Surrogate-model predictions for known or invented materials (not calculations)

| Compound | Space group | Theory | Remark | top zone-centre optical mode [cm-1] |
|---|---|---|---|---|
| BaLaNbO5 | P21/c | ML-HSE | without LO-TO splitting | 835 |
| MgCdZn2Te4 | I-42m, no. 121 | ML-HSEsol | without LO-TO splitting | 270 |
| RaAg2SiSe4 | I222 | ML-r2SCAN+rVV10 | without LO-TO splitting | 409 |
| AgVF6 | R-3 | ML-r2SCAN+U | without LO-TO splitting | 669 |
| NdPO4 | I4_1/acd, no. 142 | ML-r2SCAN+rVV10 | without LO-TO splitting | 1092 |
| SmTiO2N | Pc, no. 7 | ML-r²SCAN | without LO-TO splitting | 814 |
| Cs3Li3LaY6Sc3O18 | Cmcm, no. 63 | ML-r²SCAN | without LO-TO splitting | 696 |
| Mn2CrTi3(PO4)6 | R3, no. 146 | ML-r²SCAN | without LO-TO splitting | 1202 |
| Ti3Co2Si3 | P4_2/m, no. 84 | ML-r²SCAN | without LO-TO splitting | 457 |
| La2Hf3N4 | P-3m1 | ML-r²SCAN | without LO-TO splitting | 537 |
| BaSrZrSnO6 | P-1, no. 2 | ML-r²SCAN | without LO-TO splitting | 787 |
| TaInSi2Se2O6 | P1, no. 1 | ML-HSE | without LO-TO splitting | 1127 |
| GaTi3Si3O12N | R3, no. 146 | ML-r²SCAN | without LO-TO splitting | 1048 |
| Lu2V2Si3O12 | I4_1/acd, no. 142 | ML-r2SCAN+U | without LO-TO splitting | 1061 |
| La2MgMnO6 | C2/m | ML-r2SCAN+U | without LO-TO splitting | 716 |
| NiAlTeO6 | Pc, no. 7 | ML-r2SCAN+U | without LO-TO splitting | 795 |